{"compound": "SrIn2O4", "space_group": "Pnma", "system": "Ta on In's site, in the growth that favours it most", "method": "ML-r²SCAN with HSE06 band edges", "remark": "further charges may be stable", "formation energy with Fermi level at valence band top (charge +2) [eV]": -4.96}
{"compound": "BaTe", "space_group": "Fm-3m", "system": "Eu on Ba's site, in the growth that favours it most", "method": "ML-r²SCAN+rVV10 with HSE06 band edges", "remark": "further charges may be stable", "formation energy with Fermi level at valence band top (charge +2) [eV]": 0.19}
{"compound": "Li1 Na1 Te1", "space_group": "Pnma", "system": "Te_i, optimal growth conditions for forming the defect", "method": "ML-r²SCAN+rVV10 with HSE06 band edges", "remark": "further charges may be stable", "formation energy with Fermi level at valence band top (charge +2) [eV]": 1.25}
{"compound": "Bi3 La1 Mg3", "space_group": "R-3", "system": "La_i, optimal growth conditions for forming the defect", "method": "ML-r²SCAN+rVV10 with HSE06 band edges", "remark": "further charges may be stable", "formation energy with Fermi level at valence band top (charge +2) [eV]": -0.40}